tetragonal GaY3Zn2 (P4/mmm, no. 123), (001) facet by ML-r2SCAN -> WF 3.95 eV
hexagonal titanium (0001) deposited on rhombohedral potassium bromate (11-20) by ML-r2SCAN+rVV10 (remark: this method failed a lab check) -> work of separation 6.17 J/m2
monoclinic Na2Pu4Se15Th3Y6 (P2/m, no. 10) by ML-r2SCAN+rVV10 -> estimated band gap 0.00 eV
rhombohedral In7Te10 (R32, no. 155) by ML-r2SCAN -> ε_elec from r2SCAN 8.3
tetragonal CoCu5Pd4 (P4/mmm, no. 123) by ML-r2SCAN -> bulk modulus 176 GPa
tetragonal Ag2AlLaTe4 (I-42m, no. 121) by ML-r2SCAN -> bulk modulus 45.9 GPa
tetragonal AlGaAs2 (100) [zincblende (110)] deposited on monoclinic scandium tantalate (11-1) by ML-r2SCAN+rVV10 (remark: this method failed a lab check) -> work of separation 0.93 J/m2
monoclinic zinc diarsenide (100)/tetragonal copper indium diselenide (110) by ML-r2SCAN+rVV10 with HSE06 band edges -> valence-band edge of ZnAs2 above that of CuInSe2 0.43 eV
C5H8ON2Mg4 (C2/c), (100) surface by ML-r2SCAN+rVV10 -> surface formation energy 0.32 J/m2
tetragonal PtReTi3 (I4mm, no. 107) by ML-r2SCAN -> ωp 3.64 eV
orthorhombic AgBa9Pt4Sr2 (Ama2, no. 40) by ML-r2SCAN -> E_f -0.55 eV per atom
tetragonal BaAl2Te4 (100) covered by tetragonal SrGa4 (103) by ML-r2SCAN+rVV10 with HSE06 band edges (remark: this method failed a lab check) -> electron injection barrier 0.30 eV
triclinic ClCrF3Rb (P-1, no. 2), Cl self-interstitial by ML-HSE06 (remark: further charges may be stable) -> E(-1/0) - E_VBM 2.23 eV
monoclinic C15H13FN2O (C2, no. 5) by ML-r2SCAN+rVV10 -> effective mass of electrons 5.9 m0
a-Si0.69La0.31O1.102N0.495 by ML-r2SCAN (remark: a learned potential made the glass) -> static relative permittivity εr 12.2
RbSbAs2S13 (P63/mmc) by ML-r2SCAN -> E_f -0.22 eV per atom